Machine-learning estimates, not calculations

Task: estimate the surrogate r²SCAN+rVV10 result for hexagonal Sm(0001)/cubic Ti2C(100).
Answer: work of separation 2.52 J m-2

Task: estimate the surrogate r²SCAN+rVV10 result for rock-salt ThSe(100)/orthorhombic SrHfO3(101) (remark: this method failed a lab check: work of separation).
Answer: work of separation 1.46 J m-2

Q: What does surrogate r²SCAN+rVV10 give for sulvanite-type Cu3VSe4(100)/cubic MgSe(100)?
A: The work of separation is 0.83 J m-2.

Q: What does surrogate r²SCAN+rVV10 give for Fm-3m K2SnCl6(110) on Pnnm InS(100)?
A: The work of separation is 0.13 J m-2.

Task: estimate the surrogate r²SCAN+rVV10 result for a Sr(001)/SiO2(110) (rutile type) stack (remark: this method failed a lab check: a work of adhesion's change between two substrates).
Answer: work of separation 1.33 J m-2

Q: What does surrogate r²SCAN+rVV10 give for orthorhombic Pt2Ge3(001)/tetragonal Nb21S8(100)?
A: The work of separation is 3.05 J m-2.

Q: What does surrogate r²SCAN+rVV10 give for trigonal CaMg2N2(0001)/MoSi2-type OsAl2(101)?
A: The work of separation is 2.04 J m-2.

Q: What does surrogate r²SCAN+rVV10 give for an Y(0001)/Al-terminated 211 MAX-type Ti2AlN(0001) stack (remark: this method has passed no lab check, and failed one on pairs that react)?
A: The work of separation is 2.78 J m-2.

Q: What does surrogate r²SCAN+rVV10 give for hexagonal PdTe(10-10)/C15 NdMg2(100)?
A: The work of separation is 2.33 J m-2.

Q: What does surrogate r²SCAN+rVV10 give for monoclinic VS4(11-1)/SnSe(100) [Pnma]?
A: The work of separation is 0.32 J m-2.

Q: What does surrogate r²SCAN+rVV10 give for half-Heusler TaRuSb(110)/perovskite YCrO3(001)?
A: The work of separation is 2.36 J m-2.

Task: estimate the surrogate r²SCAN+rVV10 result for Fm-3m HfB12(110) on F-43m NbRuSb(110) (remark: this method failed a lab check: work of separation).
Answer: work of separation 3.58 J m-2

Task: estimate the surrogate r²SCAN+rVV10 result for tetragonal Nb3Si2(100)/cubic LaZn(110).
Answer: work of separation 2.87 J m-2

Q: What does surrogate r²SCAN+rVV10 give for orthorhombic ThS2(001)/trigonal SrMg2As2(0001)?
A: The work of separation is 1.25 J m-2.

Q: What does surrogate r²SCAN+rVV10 give for orthorhombic CaAg(001)/hexagonal Co(0001)?
A: The work of separation is 2.4 J m-2.

Task: estimate the surrogate r²SCAN+rVV10 result for F-43m CdTe(110) on R-3m CdCN2(11-20).
Answer: work of separation 0.44 J m-2

Task: estimate the surrogate r²SCAN+rVV10 result for Fm-3m TiN(100) on P4/mmm TaRu(101).
Answer: work of separation 3.4 J m-2

Task: estimate the surrogate r²SCAN+rVV10 result for cubic Ca(100)/cubic Co2MnGa(110).
Answer: work of separation 2.29 J m-2

Task: estimate the surrogate r²SCAN+rVV10 result for tetragonal Nb5Te4(110)/bcc Cr(110).
Answer: work of separation 1.92 J m-2

Q: What does surrogate r²SCAN+rVV10 give for fcc Cu(110)/scheelite-type SrZnF4(112) (remark: this method failed a lab check: work of separation)?
A: The work of separation is 0.86 J m-2.

Task: estimate the surrogate r²SCAN+rVV10 result for CsCl-type ThTe(111)/tetragonal TiSb2(112).
Answer: work of separation 2.7 J m-2

Task: estimate the surrogate r²SCAN+rVV10 result for hexagonal Ta2GaC(0001)/L12 VIr3(110).
Answer: work of separation 6.42 J m-2

Q: What does surrogate r²SCAN+rVV10 give for orthorhombic Cu2GeTe3(101)/fcc Pd(111)?
A: The work of separation is 2.26 J m-2.

Task: estimate the surrogate r²SCAN+rVV10 result for ZrSi2-type HfGe2(021)/tetragonal SrS2(112) (remark: this method failed a lab check: work of separation).
Answer: work of separation 0.97 J m-2